Estimates, from a fitted model

# ML-estimated elastic constant C44 [gigapascals]; ML-estimated bulk modulus [gigapascals]; ML-estimated Debye temperature Θ_D [kelvins]; ML-estimated average volume per atom [Å³]
Mo0.3W0.7O3 47 89 371 13.8
Rb2PtBr6 8 13.9 124 32
Si3Sb4 34 41.5 232 28
Cu0.97Au0.03 75 143 333 11.9
ordered Mg0.25Cd0.75Se 15 52 193 27
Pt0.3Rh0.7 160 272 413 14.2
PtAu 53 227 209 15.8
Ta0.95Sc0.05Ga3 79 126 371 16.0